Rough figures, taken from calculations and perturbed at random

- polar orthorhombic HfO2 (space group Pca21), nearest-neighbour configuration of the Y_Hf substitutional defect and Si on the Hf sublattice: approximate HSE06 (remark: the host may rearrange around Si_Hf–Y_Hf(+1); the host may rearrange around Si_Hf–Y_Hf(+2)) location of ε(+2/+1) above the valence band edge 0.39 eV